Machine-learning estimates, not calculations

{"formula": "SrMg (110)/MgB₂ (101̄0)", "xc": "estimated r²SCAN+rVV10", "work of interfacial separation [J/m^2]": 2.84}
{"formula": "HoS (100)/HfIr₃ (100)", "xc": "estimated r²SCAN+rVV10", "work of interfacial separation [J/m^2]": 3.22}